Predictions of a model fitted to DFT for possibly hypothetical materials (not simulated directly).

melt-quenched amorphous In-Se-S-Ag (20 at.% Se, 20 at.% S and 5 at.% Ag, balance In)
functional: ML-DFT (r2SCAN)
remark: a learned potential made the glass
static dielectric constant: 24.8

amorphous Zr52Nb35Ta13 oxide
functional: ML-DFT (r2SCAN)
remark: a learned potential made the glass
static dielectric constant: 22.7

melt-quenched amorphous Hf₂₈.₆Al₈.₉Sc₂.₈O₂₉.₉N₂₉.₉
functional: ML-DFT (r2SCAN)
remark: a learned potential made the glass
static dielectric constant: 21.6

amorphous Al79Co21 oxide
functional: ML-DFT (r2SCAN)
remark: a learned potential made the glass
static dielectric constant: 9.6